Values estimated by a neural network for real and hypothetical materials.

* amorphous Si79B21 oxynitride with 42% N: ML-r²SCAN (remark: a learned potential made the glass) dielectric constant κ (static) 5.25
* La2Cr3O12 (No. 70): ML-r²SCAN shear modulus μ 19.9 GPa
* ZnCa3O4(211) surface (No. 215), from the bulk band edges: ML-r²SCAN ionization potential 4.16 eV
* GeS2 (I41/acd), As on Ge's site: ML-DD-RSH-CAM (remark: further charges may be stable) (+/0) CTL above the VBM 2.33 eV
* ZrGe8Sn3Se24(211) surface (No. 1): ML-r2SCAN+rVV10 surface energy 0.50 J/m^2
* Cs2KYAs2 (No. 72): ML-HSE06 clamped-ion dielectric permittivity ε(∞) 5.33
* ScMnGe4 (P4/mmm): ML-r²SCAN ħω_p 3.92 eV
* CaBiMnO5 (No. 14): ML-r2SCAN+U bulk modulus B0 59 GPa